# ML estimates for known or invented materials

compound; space group; method; predicted VBM–CBM gap [eV]
Cr2Ga2Ge7Pt2C; Pmm2; ML-r²SCAN; 0.00